Surrogate-model predictions

R-3m CuRhO2(01-12) on top of P-3m1 CaMg2As2(0001)
functional: ML-r²SCAN+rVV10
separation work: 1.46 J m-2